{"compound": "two-layer CuC2S2O6F6", "method": "ML-r2SCAN+rVV10", "remark": "this method failed a lab check", "work of separation [J/m2]": 0.162}
{"compound": "CaZnF4(101)/Ca2V2O7(100)", "method": "ML-r2SCAN+rVV10", "remark": "this method failed a lab check", "work of separation [J/m2]": 1.16}
{"compound": "ZnIn2Se2S2", "space_group": "P1", "system": "P on S's site, in the growth that favours it most", "method": "ML-r2SCAN+rVV10 with HSE06 band edges", "remark": "further charges may be stable", "formation energy (EF = Eg/2) [eV]": 1.20}
{"compound": "I4/mcm Co2B(101) on I41/amd GdVO4(110)", "method": "ML-r2SCAN+rVV10 with HSE06 band edges", "remark": "this method failed a lab check; 4f levels left out", "ΦBn [eV]": 0.56}
{"compound": "monolayer α-In2Se3 (octahedral In down) on Pd(100)", "method": "ML-r2SCAN+rVV10 with HSE06 band edges", "remark": "this method failed a lab check", "ΦBn [eV]": -0.15}
{"compound": "Sc5Si3 contact to Si(100), with Au segregation", "method": "ML-r²SCAN", "interfacial energy [J/m2]": 0.56}
{"compound": "monoclinic intermetallic Mg3Cu2Ni2Rh8", "space_group": "C2/c", "method": "ML-r²SCAN", "E_form [eV/atom]": -0.15}
{"compound": "rhombohedral intermetallic SrNb2Rh3 (10-14) surface", "space_group": "R32", "method": "ML-r²SCAN", "surface energy σ [J/m2]": 1.56}
{"compound": "film of crystalline Zr3AlC4 on a-Al2O3", "method": "ML-r²SCAN", "remark": "a learned potential made the glass", "ideal work of separation with unrelaxed surfaces [J/m2]": 2.93}
{"compound": "LaSc0.5In0.5O3/BiAl0.5Y0.5O3 on KTaO3(001)", "method": "an ML model of a dielectric-dependent hybrid + SOC", "remark": "this method failed a lab check", "VBO (LaSc0.5In0.5O3 − BiAl0.5Y0.5O3) [eV]": -0.58}
{"compound": "In0.3125Ga0.6875As0.75Sb0.25/In0.625Al0.375As0.4375P0.5625 heterojunction (substrate: In0.1875Al0.8125P(110))", "method": "ML-HSE06 + SOC", "remark": "this method failed a lab check", "VBO (In0.3125Ga0.6875As0.75Sb0.25 − In0.625Al0.375As0.4375P0.5625) [eV]": 0.84}
{"compound": "a-Si0.7Al0.3O1.19N0.44", "method": "ML-r²SCAN", "remark": "a learned potential made the glass", "estimated electronic gap counting tail states [eV]": 3.82}
{"compound": "film of PdW on a-SiO2", "method": "ML-r²SCAN", "remark": "a learned potential made the glass", "ideal work of separation with unrelaxed surfaces [J/m2]": 0.54}
{"compound": "orthorhombic Zr(CN2)2", "space_group": "Pbcn", "method": "ML-r2SCAN+rVV10", "estimated band-gap energy [eV]": 2.82}
{"compound": "tetragonal Fe3Ge (iron germanide)", "space_group": "P4_2/n", "system": "(110) face", "method": "ML-r2SCAN+rVV10", "work function Φ [eV]": 4.37}
{"compound": "amorphous Zn53W24Co15Ge8 oxide", "method": "ML-r2SCAN+rVV10", "remark": "a learned potential made the glass", "E-modulus [GPa]": 65}
{"compound": "orthorhombic Bi2CuAlS5 (bismuth copper aluminum sulfide)", "space_group": "Cmc2_1", "system": "V_S^{0}, at the S-rich extreme", "method": "ML-r2SCAN+rVV10", "E_form [eV]": 1.93}
{"compound": "monolayer SnS on TaS2", "method": "ML-r2SCAN+rVV10", "work of separation without relaxation [J/m2]": 0.44}
{"compound": "monoclinic C8H16 (100) surface", "space_group": "P2_1/c", "method": "an ML model of the study of adsorption in HSE06 (starting from r2SCAN's structures)", "ΔE_H* (HSE06) [eV]": 1.42}
{"compound": "monoclinic UZnCuRu63Pt6 (001) surface", "space_group": "Cm", "method": "ML-r²SCAN", "work function Φ [eV]": 4.63}
{"compound": "triclinic Sr2YCoO5 (strontium yttrium cobalt oxide)", "space_group": "P-1", "method": "ML-r2SCAN+U", "bulk modulus [GPa]": 103}
{"compound": "Zr5N6", "space_group": "C2/m", "method": "ML-r2SCAN, quasi-harmonic to first order", "r2SCAN-calculated average linear thermal expansivity at T = 300 K [×10⁻⁶ K⁻¹]": 7.3}
{"compound": "TaB(001) deposited on NiO(100)", "method": "ML-r2SCAN+rVV10 with HSE06 band edges", "remark": "this method failed a lab check", "ΦBn [eV]": 2.27}
{"compound": "amorphous Si15Sb9Te76", "method": "ML-HSE06", "remark": "a learned potential made the glass", "estimated energy gap excluding band tails [eV]": 1.40}